These calculated values have been blurred a little, so none is exact.

For a system consisting of Ga for Si in plane 4 (site 1, with 4 Si as neighbours) at a contact of amorphous Ti0.50Si0.50 on Si, sample 11, the approximate r²SCAN (VASP, relaxed, k points: 4, spin orbit: False) shift of the electron barrier is 0.42 eV.
The approximate r²SCAN (VASP, unrelaxed) number for the shift of the electron barrier of Se_Ge at the a-Ti0.50(Si,Ge)0.50/Si0.5Ge0.5 interface (wide sample 3, plane 1, site 5, neighbors: 3 Ti, 1 Ge, 1 Si) is about 0.0 eV.
With exchange and correlation described by approximate r²SCAN (Ansatz, unrelaxed), the shift of the electron barrier for P for Ge in the film (site 3, with 4 Ti, 2 Ge and 1 Si as neighbours) at a contact of amorphous Ti0.50(Si,Ge)0.50 on Si0.5Ge0.5, sample 4 is about 0.0 eV.
According to approximate HSE06 with spin–orbit coupling, the shift of the electron barrier for Ga substituting for Si in atomic plane 2 of the interface between amorphous Ti0.33(Si,Ge)0.67 and Si0.5Ge0.5 (site 1, coordinated by 2 Ge and 2 Si, sample 2) equals 0.25 eV.
Turning to interstitial S in the amorphous film of an a-Ti0.62(Si,Ge)0.38/Si0.5Ge0.5 contact (site 1, 2 Ti, 3 Ge and 2 Si neighbors, sample 3), the approximate r²SCAN (VASP, relaxed) shift of the electron barrier amounts to -0.2 eV.
When Sb for Si in plane 2 (site 4, with 3 Ti and 3 Si as neighbours) at a contact of amorphous Ti0.50Si0.50 on Si, sample 14 is treated with approximate HSE06 with spin–orbit coupling, the shift of the electron barrier is -0.3 eV.
What does approximate r²SCAN (VASP, unrelaxed) give for the shift of the electron barrier of the Ga-doped a-Ni0.50Si0.50/Si contact (sample 4, dopant on Si site 3 in plane 3, with 4 Si neighbors)? 0.32 eV.
Here the shift of the electron barrier for the Sn-doped a-Ni0.50Si0.50/Si contact (sample 2, dopant on Si site 3 in plane 3, with 4 Si neighbors) is given by approximate HSE06 with spin–orbit coupling as about 0.12 eV.
The approximate HSE06 with spin–orbit coupling functional places the shift of the electron barrier for the Ga-doped a-Ti0.50Si0.50/Si contact (sample 14, dopant on Si site 4 in plane 3, with 4 Si neighbors) at about 0.33 eV.
